Surrogate-model predictions

tetragonal MnGa(001) grown on tetragonal MgSiAs2(101) was studied in surrogate r2SCAN+rVV10 (remark: this method failed a lab check: work of separation), where its work of separation equals 2.1 J/m².
Within surrogate r2SCAN+rVV10, Pnma HfSi(001) on P4/nmm BiOI(001) (remark: this method failed a lab check: work of separation) is found to have a work of separation of 0.6 J/m².
Fd-3m YRh2(111) on R-3m Ba2PCl(01-12) was studied in surrogate r2SCAN+rVV10 (remark: this method failed a lab check: work of separation), where its work of separation equals 1.8 J/m².
hexagonal TiB2(10-12) grown on orthorhombic RbO(011) was studied in surrogate r2SCAN+rVV10 (remark: this method failed a lab check: work of separation), where its work of separation equals 0.6 J/m².
hexagonal AgCoO2(0001) grown on orthorhombic Ta3N5(001) was studied in surrogate r2SCAN+rVV10, where its work of separation equals 1.9 J/m².
cubic Au(100) grown on orthorhombic RbO(011) was studied in surrogate r2SCAN+rVV10 (remark: this method failed a lab check: work of separation), where its work of separation equals 0.6 J/m².
I-4 ZnIn2Te4(100) on F-43m ScNiSb(100) was studied in surrogate r2SCAN+rVV10, where its work of separation equals 1.3 J/m².
Within surrogate r2SCAN+rVV10, cubic LuIr2(110) grown on tetragonal ZrO2(100) (remark: this method failed a lab check: work of separation) is found to have a work of separation of 1.9 J/m².